According to ML-r²SCAN, scandium iron silicide (Sc2FeSi4) [No. 38] has a bulk modulus B_0 of 110 GPa. At the ML-r²SCAN+U level, calcium chromium tantalum oxide (Ca2CrTaO6) [No. 12] (remark: without LO-TO splitting) shows a highest-frequency Γ mode without LO–TO splitting of 842 cm^-1. At the ML-HSE06 on a learned potential's paths level, migration of the Se interstitial in Zn4O3Se [No. 215] (path: the easiest) shows an activation barrier for hopping of 0.50 eV. According to ML-r²SCAN+rVV10 with HSE06 band edges, Fm-3m TaC(100) on R-3m KLaS2(10-14) (remark: this method failed a lab check) has a Schottky barrier Φ_n of 0.89 eV. At the ML-HSE level, the (010) facet of lanthanum beryllium molybdenum oxide (La2BeMoO6) [No. 7] (from the bulk band edges) shows an E_vac − E_VBM of 4.72 eV. At the ML-r²SCAN level, calcium neodymium tantalum oxide (Ca2NdTaO6) [No. 7] shows a lattice contribution to the thermal conductivity at 300 K (directional average, single isotope per element, r2SCAN + BTE) of 1.85 W/(m K). According to ML-r²SCAN, the (110) facet of vanadium copper palladium carbide (V4CuPdC4) [No. 129] has a ΔE_Cl* (r2SCAN) of -1.60 eV. According to ML-HSE, amorphous AsSe (atomic ratio As:Se = 62:38) (remark: a learned potential made the glass) has a predicted band gap excluding tail states of 1.94 eV. According to ML-r²SCAN with HSE06 band edges, TiZn3/GaN(10-10) (remark: this method failed a lab check) has a Schottky barrier Φ_n of 0.60 eV. At the ML-HSE level, palladium osmium phosphide (PdOs2P2) [No. 129] shows a predicted band gap E_g of 0.00 eV. At the ML-r²SCAN level, Ru2Mg2GdLa6Sr [No. 12] shows a bulk modulus B_0 of 28.4 GPa. According to ML-r²SCAN+rVV10, bilayer ZnF(OH) (remark: this method failed a lab check) has a work of separation W_sep of 0.658 J/m². According to ML-HSE06+SOC, the GaAs0.125Sb0.875/InSb interface on a (001) GaSb substrate (remark: this method failed a lab check) has a VBO (GaAs0.125Sb0.875 − InSb) of -0.33 eV. According to ML-r²SCAN, PdIr3Ga28La2Ca6 [No. 115] has a plasma frequency of 3.40 eV. According to ML-HSE, amorphous Si79Al21 oxynitride with 22% N (remark: a learned potential made the glass) has a predicted electronic band gap taking tail states into account of 4.97 eV. At the ML-r²SCAN with HSE06's shift level, amorphous Zr43Hf42Y15 oxide (remark: a learned potential made the glass; this method failed a lab check) shows a predicted Tauc optical gap of 5.23 eV. At the ML-r²SCAN+rVV10 level, amorphous Nb18.9W5.9Ge3.4O71.8 (remark: a learned potential made the glass) shows a ΔE_f of -2.54 eV/atom. According to ML-HSE, Y4Ga2O9 [P21/c] has a predicted band gap E_g of 5.35 eV. At the ML-r²SCAN level, the (100) Mg2SiMoN4 surface [No. 59] shows an E_vac − E_VBM of 3.57 eV. At the ML-r²SCAN level, amorphous Si17.9Y13.1Al5.5O63.6 (remark: a learned potential made the glass) shows a formation energy E_f of -3.28 eV/atom. According to ML-r²SCAN with hybrid band edges, a-Al0.6B0.4O1.5 deposited on 4H-SiC (remark: a learned potential made the glass; this method failed a lab check) has a CBO (Al0.6B0.4O1.5 − 4H-SiC) of 1.74 eV. At the ML-r²SCAN with HSE06 band edges level, Al on Fe's site in BaAlFe2CuSe4S [P1] (remark: further charges may be stable) shows a donor level (1+/0) above E_v of 0.88 eV. At the ML-r²SCAN+rVV10 with HSE06 band edges level, a Cr(110) contact to 1L-ZrS2 (remark: this method failed a lab check) shows a Schottky barrier Φ_n of 0.65 eV. At the ML-HSE level, SrZrN2 [P4/nmm] shows a predicted band gap E_g of 2.27 eV.